Crystal, Symmetry, Case, Functional, Remark, Result
Si3SnTe20As10, "P-1, triclinic", (010) facet, ML-r²SCAN+rVV10, -, valence band maximum below the vacuum level 4.93 eV
film of palladium(001) on lithium tantalate (10−10), -, -, ML-r²SCAN+rVV10, this method failed a lab check, interfacial cleavage energy 1.16 J/m²
Bi3PSe6, "P21/m, monoclinic", "(10-1) facet, from the bulk band edges", ML-HSE06, -, valence band maximum below the vacuum level 5.17 eV
Cd2Mg2TeSe3, "C2, monoclinic", Li_Cd, ML-r²SCAN+rVV10 with HSE06 band edges, further charges may be stable, acceptor ionization energy (0/−) 0.56 eV
Zn2La8Ba4Sb13, "Fmm2, orthorhombic", -, ML-r²SCAN+rVV10, -, enthalpy of formation -1.27 eV atom⁻¹
C12OI10, "P-1, triclinic", -, ML-r²SCAN+rVV10, -, average electron effective mass 2.02 m_0
Tl2Hf19Te30Br6, "P-1, triclinic", -, ML-r²SCAN+rVV10, -, predicted band gap Eg 0.00 eV
CrTaO4, P2/c, -, ML-r²SCAN+U, -, bulk elastic modulus 225 GPa